Estimated by a model fitted to DFT

- Au(110) on ScVO4(110): estimated r²SCAN+rVV10 (remark: this method failed a lab check: work of separation) work per unit area to separate the interface into two free surfaces 0.58 J/m2
- SrF2(110) on Ba3Nb2O8(01-12): estimated r²SCAN+rVV10 work per unit area to separate the interface into two free surfaces 0.93 J/m2
- CaO(100) on cubic C(100): estimated r²SCAN+rVV10 work per unit area to separate the interface into two free surfaces 1.79 J/m2
- CuS(0001) on Ni2Si(001): estimated r²SCAN+rVV10 work per unit area to separate the interface into two free surfaces 2.11 J/m2
- I4/m Zr5Te4(100) on Cmcm HfGe2(010): estimated r²SCAN+rVV10 work per unit area to separate the interface into two free surfaces 1.25 J/m2
- TbN(100) on SnF4(001): estimated r²SCAN+rVV10 work per unit area to separate the interface into two free surfaces 1.3 J/m2
- TiSi2(001) (Fddd) on Sr(10-10): estimated r²SCAN+rVV10 work per unit area to separate the interface into two free surfaces 1.6 J/m2
- YSi(010) on RbLaO2(0001): estimated r²SCAN+rVV10 (remark: this method failed a lab check: work of separation) work per unit area to separate the interface into two free surfaces 0.23 J/m2
- Cr(110) coating on V-terminated VB2(0001): estimated r²SCAN+rVV10 (remark: this method has passed no lab check, and failed one on pairs that react) reversible work per unit area to separate the interface into two free surfaces 5.06 J/m2
- Ti2AlN(0001) on GeSe(001): estimated r²SCAN+rVV10 (remark: this method failed a lab check: work of separation) work per unit area to separate the interface into two free surfaces 2.96 J/m2
- CsO(010) on rhombohedral Ga2O3(0001): estimated r²SCAN+rVV10 work per unit area to separate the interface into two free surfaces 1.18 J/m2
- R-3m As(0001) on P63mc GaN(0001)A: estimated r²SCAN+rVV10 (remark: this method failed a lab check: work of separation) work per unit area to separate the interface into two free surfaces 1.52 J/m2
- Cu2ZnSnS4(100) on ZnO(11-20): estimated r²SCAN+rVV10 work per unit area to separate the interface into two free surfaces 1 J/m2
- P63/m Nb3S4(10-10) on Fm-3m SrCl2(110): estimated r²SCAN+rVV10 (remark: this method failed a lab check: work of separation) work per unit area to separate the interface into two free surfaces 0.99 J/m2
- Ag(100) on RuO2(101): estimated r²SCAN+rVV10 work per unit area to separate the interface into two free surfaces 1.27 J/m2
- CoSi2(110) on RhSi(110): estimated r²SCAN+rVV10 work per unit area to separate the interface into two free surfaces 3.08 J/m2
- BaMgF4(010) on InGaO3(11-20): estimated r²SCAN+rVV10 work per unit area to separate the interface into two free surfaces 0.75 J/m2
- Ba2ZrO4(001) on K2Te(111): estimated r²SCAN+rVV10 work per unit area to separate the interface into two free surfaces 0.31 J/m2
- Bi2Te3(0001) on BaO2H2(001): estimated r²SCAN+rVV10 work per unit area to separate the interface into two free surfaces 0.28 J/m2
- W5Si3(101) on Ti5Se4(100): estimated r²SCAN+rVV10 work per unit area to separate the interface into two free surfaces 1.63 J/m2
- RuO2(110) on ThNiSn(110): estimated r²SCAN+rVV10 (remark: this method failed a lab check: work of separation) work per unit area to separate the interface into two free surfaces 3.55 J/m2
- Fm-3m Ca(111) on C2/m CuAl(10-1): estimated r²SCAN+rVV10 work per unit area to separate the interface into two free surfaces 2.08 J/m2
- MgAg(110) on Cr3C2(001): estimated r²SCAN+rVV10 work per unit area to separate the interface into two free surfaces 2.78 J/m2
- P4/nmm TaMoN(001) on Pm-3m ZrRh3(100): estimated r²SCAN+rVV10 work per unit area to separate the interface into two free surfaces 2.97 J/m2